Calculated results with some random noise added

{"formula": "silicon", "case": "arsenic on the silicon site next to a fluorine interstitial", "xc": "approximate HSE06", "binding energy evaluated at mid-gap [eV]": 0.3}
{"formula": "wurtzite AlN", "case": "complex of B at an Al site and Li in place of one Al atom", "xc": "approximate HSE06", "remark": "the host may rearrange around B_Al–Li_Al(+2)", "energy released by the reaction B_Al(+1) + Li_Al(+1) → B_Al–Li_Al(+2) [eV]": 0.34}
{"formula": "germanium", "case": "H interstitial beside a Bi atom occupying a Ge site", "xc": "approximate HSE06", "binding energy of the neutral pair [eV]": 1.91}
{"formula": "m-HfO2", "case": "substitutional Sr on the Hf sublattice next to interstitial Li", "xc": "approximate HSE06", "binding energy when E_F lies at mid-gap [eV]": 0.74}
{"formula": "Si3N4", "sg": "P63/m", "case": "interstitial lithium diffusion, β-phase, charge +1", "xc": "approximate r2SCAN", "migration barrier (along [0 0 1]) [eV]": 0.54}
{"formula": "monoclinic ZrO2", "case": "C_O substitutional defect and the Y-on-Zr substitution on neighbouring sites", "xc": "approximate HSE06", "remark": "C_O–Y_Zr(+5) may not be converged; C_O(+6) may not be converged", "binding energy (positive if they attract) (C_O(+6) + Y_Zr(-1) → C_O–Y_Zr(+5)) [eV]": 1.46}
{"formula": "InGaZnO4", "sg": "P2/m", "case": "Zn on Ga's site next to a vacancy of In, an ordered alloy", "xc": "approximate HSE06", "remark": "Zn_Ga–v_In(+1) can rearrange into a lower defect; the host may rearrange around Zn_Ga–v_In(+1); a lower state of Zn_Ga–v_In(+1) may be missing; Zn_Ga–v_In(0) can rearrange into a lower defect; the host may rearrange around Zn_Ga–v_In(0); Zn_Ga–v_In can rearrange into a lower defect", "+1/0 level, VBM-referenced [eV]": 0.63}
{"formula": "rutile GeO2", "case": "Hf_i with charge +2", "xc": "approximate r2SCAN", "remark": "At the lowest form or the saddle a carrier is only weakly bound, and spreads over much of the supercell", "kinetic barrier to long-range diffusion (within the (0 0 1) plane) [eV]": 2.8}
{"formula": "wurtzite GaN", "sg": "P63mc", "case": "Mn_Ga-V_Ga complex", "xc": "approximate HSE06", "pair binding energy at total charge -1 [eV]": 1.13}
{"formula": "bixbyite In2O3", "case": "tin in place of one indium atom beside molybdenum substituting for indium", "xc": "approximate HSE06", "binding energy (positive if they attract) (between neutral defects) [eV]": -0.51}
{"formula": "β-Ga2O3", "sg": "C2/m", "case": "complex of Ge on the Ga sublattice and an interstitial O atom at nearest-neighbour separation", "xc": "approximate HSE06", "energy of the +1/-1 transition above the valence band top [eV]": 2.42}
{"formula": "wurtzite ZnO", "case": "Sn-on-Zn substitution as a nearest neighbour of the V_O defect", "xc": "approximate HSE06", "remark": "Sn_Zn–v_O(+4) may not be converged", "binding energy (positive if they attract) (Sn_Zn(+2) + v_O(+2) → Sn_Zn–v_O(+4)) [eV]": -2.2}
{"formula": "TiO2", "sg": "I41/amd", "case": "molybdenum migration by the interstitial mechanism, anatase, charge +4", "xc": "approximate r2SCAN", "remark": "If the spin changes on the way, to 2 unpaired electrons, the barrier in r2SCAN could be as low as 1.45 eV; If the spin changes on the way, to 2 unpaired electrons, the barrier in HSE06 could be as low as 1.45 eV", "activation energy for migration (in all three dimensions) [eV]": 1.62}
{"formula": "4H-SiC", "case": "first-neighbour pair formed by interstitial H and the N interstitial", "xc": "approximate HSE06", "remark": "N_i can rearrange into a lower defect", "energy released by the reaction H_i(+1) + N_i(0) → H_i–N_i(+1) [eV]": 1.84}
{"formula": "cubic Y2O3", "sg": "Ia-3", "case": "Ca on the Y sublattice immediately neighbouring Ca at a site normally held by Y", "xc": "approximate HSE06", "complex binding energy with E_F at mid-gap [eV]": -0.62}
{"formula": "C", "sg": "Fd-3m", "case": "H at an interstitial site as a nearest neighbour of the C vacancy", "xc": "approximate HSE06", "remark": "v_C–H_i(-3) may not be converged", "pair binding energy (v_C(-2) + H_i(-1) → v_C–H_i(-3)) [eV]": 4.65}